Rough figures, taken from calculations and perturbed at random.

At the approximate r²SCAN with HSE06 band edges level, the Φ<sub>Bn</sub> for a V<sub>3</sub>Ge/GaN (10-10) Schottky junction (remark: this method failed its lab check) is about 0.83 eV.
Here the 3D migration energy E<sub>m</sub> (upper bound) for S migration by the interstitial mechanism in HfO2 (Pca21, polar orthorhombic, charge -2) is given by approximate r²SCAN as 2.79 eV.
The short answer is that the approximate HSE (2+/0) thermodynamic transition level below the conduction band edge for the O-H pair (O<sub>N</sub>–H<sub>i</sub>) in beta-Si<sub>3</sub>N<sub>4</sub> (P6<sub>3</sub>/m) (remark: the host may rearrange around O_N–H_i(0)) is about 4.4 eV.
For a Σ13(134) grain boundary in Ir with C in hole 3 and F for its roomy atom and O for its tight atom, we find the approximate r²SCAN (Ansatz, on a learned potential's structure, mesh ang: 24) GB segregation energy E<sub>seg</sub> per defect to be -1.38 eV.
Result for beryllium substituted for germanium or silicon at the interface of Ge grown on Si(111) (1.95 × 10¹⁴ atoms per square centimeter), approximate r²SCAN level, transfer energy from bulk Si to bulk Ge: -1.5 eV.
